TlAuS(110) slab in Pbca / ML-r2SCAN meta-GGA / VBM depth below vacuum 4.73 eV
glassy As26S21Se53 / ML-r2SCAN+D3 (remark: a learned potential made the glass) / energy of formation per atom 0.01 eV/atom
RbYS4 in P4/nbm / ML-r2SCAN meta-GGA / electron band mass 0.64 m_e
glassy As10S81Si9 / ML-r2SCAN+D3 (remark: a learned potential made the glass) / energy of formation per atom -0.15 eV/atom
Zn2PN3 in Imm2, temperature: 300 / ML-r2SCAN meta-GGA / mean κ_lat at room temperature with no phonon–isotope scattering (r2SCAN phonon BTE) 41 W/m-K
ZnBeS2(112) slab in P-4m2 / ML-RPBE / E_ads of NH2 (RPBE) 1.19 eV
Y4Rh3Ir in Pmmm / ML-r2SCAN meta-GGA / modulus of rigidity (G) 39.6 GPa
ScNIn2(010) slab in Cmcm / ML-r2SCAN+rVV10 / work function φ 4.21 eV
La4N2SeS2 in C2/m / ML-r2SCAN+rVV10 / electron band mass 0.98 m_e
V(110)/M′-fergusonite-type YTaO4(010) stack / ML-r2SCAN+rVV10 (remark: this method failed a lab check) / interfacial work of separation 2.07 J/m²
ordered LaPt2Ge0.5Si1.5 in P-4m2 / ML-r2SCAN meta-GGA / plasma frequency 4.57 eV
Ni5Ge3(111) slab in Cmmm / ML-r2SCAN+rVV10 / work function φ 4.79 eV
ZnGe(SO4)3(02-21) slab in R3c, from the bulk band edges / ML-r2SCAN meta-GGA / VBM depth below vacuum 9.40 eV
Ti3Al in P-3m1 / ML-r2SCAN meta-GGA / B_0 115 GPa
glassy Hf0.57Al0.23Si0.2O1.885 / ML-r2SCAN+rVV10 (remark: a learned potential made the glass) / tensile modulus 130 GPa
IrO2(100) on top of TlAgTe(001), lattice match 2 / ML-r2SCAN+rVV10 (remark: this method failed a lab check) / interfacial work of separation 1.39 J/m²